Machine-learning estimates for materials that may not exist:

KAuSe2 [P4/mbm] by ML-HSE06 hybrid DFT -> predicted E_gap with SO coupling 1.55 eV